Surrogate-model predictions

Calculations on P-3m1 Ta2C(0001) on Pnma MoO3(100) with ML-estimated r2SCAN+rVV10 (remark: this method failed a lab check: work of separation) yield an ideal work of separation (W_sep) of 3.57 J/m2.
Calculations on a Rh (111)/TiTe2 (0001) stack with ML-estimated r2SCAN+rVV10 yield an ideal work of separation (W_sep) of 1.81 J/m2.
Calculations on a HoHg (111)/RuAl (100) stack with ML-estimated r2SCAN+rVV10 yield an ideal work of separation (W_sep) of 4.1 J/m2.
With ML-estimated r2SCAN+rVV10, we obtain for a V2AlC (0001)/BeTe (111)B stack (remark: this method failed a lab check: work of separation) an ideal work of separation (W_sep) of 2.07 J/m2.
Calculations on a Ni3C (10-14)/Ni3Si (100) stack with ML-estimated r2SCAN+rVV10 yield an ideal work of separation (W_sep) of 4.42 J/m2.
With ML-estimated r2SCAN+rVV10, we obtain for a NiSi3P4 (100)/ferroelectric orthorhombic HfO2 (100) stack an ideal work of separation (W_sep) of 0.69 J/m2.
With ML-estimated r2SCAN+rVV10, we obtain for a CoAl (111)/Cs2TeBr6 (111) stack (remark: this method failed a lab check: work of separation) an ideal work of separation (W_sep) of 0.92 J/m2.
Calculations on Pm-3m Ni3Ge(100) on P4/nmm LaOCl(001) with ML-estimated r2SCAN+rVV10 (remark: this method failed a lab check: work of separation) yield an ideal work of separation (W_sep) of 0.93 J/m2.